Estimates from a network trained on simulations for possibly hypothetical materials:

ML-r²SCAN run on Ta4InCu (space group P4/mcc) finished: resistivity–mean free path product along the best axis = 12.5 ×10⁻¹⁶ Ω m²
ML-r²SCAN run on Ir4CoMg3 (space group P4/mmm) finished: resistivity–mean free path product along the best axis = 8.5 ×10⁻¹⁶ Ω m²
ML-r²SCAN run on RuBa3O6 (space group C2/m) finished: resistivity–mean free path product along the best axis = 66.3 ×10⁻¹⁶ Ω m²
ML-r²SCAN run on NbSn5 (space group Pmma) finished: resistivity–mean free path product along the best axis = 17.2 ×10⁻¹⁶ Ω m²
ML-r²SCAN run on Zr8Sr4C9N3 (space group P31m) finished: resistivity–mean free path product along the best axis = 29.2 ×10⁻¹⁶ Ω m²
ML-r²SCAN run on ZnRhZrMg (space group P1) finished: resistivity–mean free path product along the best axis = 16.8 ×10⁻¹⁶ Ω m²
ML-r²SCAN run on Sc2AuS (space group R-3m) finished: resistivity–mean free path product along the best axis = 14.4 ×10⁻¹⁶ Ω m²
ML-r²SCAN run on SrPt2Si2 (space group C2/m) finished: resistivity–mean free path product along the best axis = 17.6 ×10⁻¹⁶ Ω m²
ML-r2SCAN+rVV10 run on Ti2NbS6 (space group C2/m) finished: resistivity–mean free path product along the best axis = 16.5 ×10⁻¹⁶ Ω m²
ML-r²SCAN run on Sn2Rh2Ca (space group P2_1/m) finished: resistivity–mean free path product along the best axis = 13.0 ×10⁻¹⁶ Ω m²
ML-r²SCAN run on CaCo2B2 (space group Fddd) finished: resistivity–mean free path product along the best axis = 34.7 ×10⁻¹⁶ Ω m²
ML-r2SCAN+rVV10 run on Co2AsTe2 (space group P6_3/mmc) finished: resistivity–mean free path product along the best axis = 13.3 ×10⁻¹⁶ Ω m²
ML-r²SCAN run on Ga2Cu2La2Sr (space group R-3m) finished: resistivity–mean free path product along the best axis = 26.2 ×10⁻¹⁶ Ω m²
ML-r²SCAN run on Al2V (space group Cmcm) finished: resistivity–mean free path product along the best axis = 14.8 ×10⁻¹⁶ Ω m²
ML-r²SCAN run on PdBa2La (space group Cmcm) finished: resistivity–mean free path product along the best axis = 26.0 ×10⁻¹⁶ Ω m²
ML-r²SCAN run on NiCoB2 (space group Pnma) finished: resistivity–mean free path product along the best axis = 16.9 ×10⁻¹⁶ Ω m²